{"compound": "monolayer germanium selenide on a hafnium(10-10) electrode", "method": "ML-r2SCAN+rVV10 with HSE06 band edges", "remark": "this method failed a lab check", "n-type SBH [eV]": 1.0}
{"compound": "monolayer tin diselenide on a tantalum(111) electrode", "method": "ML-r2SCAN+rVV10 with HSE06 band edges", "remark": "this method failed a lab check", "n-type SBH [eV]": 0.4}
{"compound": "monolayer molybdenum diselenide on a platinum ditelluride electrode", "method": "ML-r2SCAN+rVV10 with HSE06 band edges", "remark": "this method failed a lab check", "n-type SBH [eV]": 0.6}
{"compound": "monolayer WSSe (S side down) on a Ti3C2Cl2 electrode", "method": "ML-r2SCAN+rVV10 with HSE06 band edges", "remark": "this method failed a lab check", "n-type SBH [eV]": 0.6}
{"compound": "monolayer tin diselenide on a niobium(110) electrode", "method": "ML-r2SCAN+rVV10 with HSE06 band edges", "remark": "this method failed a lab check", "n-type SBH [eV]": 0.6}
{"compound": "monolayer GaSe on Fe(110)", "method": "ML-r2SCAN+rVV10 with HSE06 band edges", "remark": "this method failed a lab check", "n-type SBH [eV]": 0.8}
{"compound": "monolayer MoTe2 on Ta(111)", "method": "ML-r2SCAN+rVV10 with HSE06 band edges", "remark": "this method failed a lab check", "n-type SBH [eV]": 0.6}
{"compound": "monolayer zirconium triselenide on a gold(100) electrode", "method": "ML-r2SCAN+rVV10 with HSE06 band edges", "remark": "this method failed a lab check", "n-type SBH [eV]": 0.3}
{"compound": "monolayer PdSe2 on Cu(100)", "method": "ML-r2SCAN+rVV10 with HSE06 band edges", "remark": "this method failed a lab check", "n-type SBH [eV]": 0.9}
{"compound": "monolayer bismuth selenide on a silver(111) electrode", "method": "ML-r2SCAN+rVV10 with HSE06 band edges", "remark": "this method failed a lab check", "n-type SBH [eV]": -0.9}
{"compound": "monolayer α-In2Se3 (octahedral indium down) on a niobium carbide (100) electrode", "method": "ML-r2SCAN+rVV10 with HSE06 band edges", "remark": "this method failed a lab check", "n-type SBH [eV]": -0.5}
{"compound": "monolayer gallium telluride on an iridium(111) electrode", "method": "ML-r2SCAN+rVV10 with HSE06 band edges", "remark": "this method failed a lab check", "n-type SBH [eV]": 0.8}
{"compound": "monolayer WSi2N4 on a ruthenium dioxide (110) electrode", "method": "ML-r2SCAN+rVV10 with HSE06 band edges", "remark": "this method failed a lab check", "n-type SBH [eV]": 2.1}
{"compound": "monolayer germanium monosulfide on a zirconium silicon sulfide electrode", "method": "ML-r2SCAN+rVV10 with HSE06 band edges", "remark": "this method failed a lab check", "n-type SBH [eV]": 1.6}
{"compound": "monolayer hafnium disulfide on a dicalcium nitride electrode", "method": "ML-r2SCAN+rVV10 with HSE06 band edges", "remark": "this method failed a lab check", "n-type SBH [eV]": 0.2}
{"compound": "monolayer antimony telluride on a Pt3Sn(111) electrode", "method": "ML-r2SCAN+rVV10 with HSE06 band edges", "remark": "this method failed a lab check", "n-type SBH [eV]": 0.0}
{"compound": "monolayer tin monosulfide on a niobium nitride (100) electrode", "method": "ML-r2SCAN+rVV10 with HSE06 band edges", "remark": "this method failed a lab check", "n-type SBH [eV]": 0.5}
{"compound": "monolayer tin monoxide on a hafnium nitride (100) electrode", "method": "ML-r2SCAN+rVV10 with HSE06 band edges", "remark": "this method failed a lab check", "n-type SBH [eV]": 1.3}
{"compound": "monolayer antimony telluride on an arsenic(01-12) electrode", "method": "ML-r2SCAN+rVV10 with HSE06 band edges", "remark": "this method failed a lab check", "n-type SBH [eV]": 0.0}
{"compound": "monolayer ZrSe3 on Os(0001)", "method": "ML-r2SCAN+rVV10 with HSE06 band edges", "remark": "this method failed a lab check", "n-type SBH [eV]": 0.2}
{"compound": "monolayer platinum diselenide on a nickel monoaluminide (110) electrode", "method": "ML-r2SCAN+rVV10 with HSE06 band edges", "remark": "this method failed a lab check", "n-type SBH [eV]": 1.0}
{"compound": "monolayer α-In2Se3 (tetrahedral In down) on Sb(01-12)", "method": "ML-r2SCAN+rVV10 with HSE06 band edges", "remark": "this method failed a lab check", "n-type SBH [eV]": 0.4}
{"compound": "monolayer h-BN on an iridium(111) electrode", "method": "ML-r2SCAN+rVV10 with HSE06 band edges", "remark": "this method failed a lab check", "n-type SBH [eV]": 3.8}
{"compound": "monolayer molybdenum ditelluride on a zirconium silicon telluride electrode", "method": "ML-r2SCAN+rVV10 with HSE06 band edges", "remark": "this method failed a lab check", "n-type SBH [eV]": 1.2}
{"compound": "monolayer zirconium nitride chloride on an iridium ditelluride electrode", "method": "ML-r2SCAN+rVV10 with HSE06 band edges", "remark": "this method failed a lab check", "n-type SBH [eV]": 0.5}
{"compound": "monolayer ZrSe2 on Ir(100)", "method": "ML-r2SCAN+rVV10 with HSE06 band edges", "remark": "this method failed a lab check", "n-type SBH [eV]": 0.5}
{"compound": "monolayer hafnium diselenide on a palladium ditelluride electrode", "method": "ML-r2SCAN+rVV10 with HSE06 band edges", "remark": "this method failed a lab check", "n-type SBH [eV]": 0.3}
{"compound": "monolayer zirconium diselenide on an indium(101) electrode", "method": "ML-r2SCAN+rVV10 with HSE06 band edges", "remark": "this method failed a lab check", "n-type SBH [eV]": 0.2}
{"compound": "monolayer TiS3 on graphite", "method": "ML-r2SCAN+rVV10 with HSE06 band edges", "remark": "this method failed a lab check", "n-type SBH [eV]": 0.3}
{"compound": "monolayer Bi2Te3 on Td-MoTe2", "method": "ML-r2SCAN+rVV10 with HSE06 band edges", "remark": "this method failed a lab check", "n-type SBH [eV]": -0.2}
{"compound": "monolayer ZrSe2 on Mg(10-10)", "method": "ML-r2SCAN+rVV10 with HSE06 band edges", "remark": "this method failed a lab check", "n-type SBH [eV]": 0.2}
{"compound": "monolayer α-In2Se3 (octahedral indium down) on a palladium ditelluride electrode", "method": "ML-r2SCAN+rVV10 with HSE06 band edges", "remark": "this method failed a lab check", "n-type SBH [eV]": -0.3}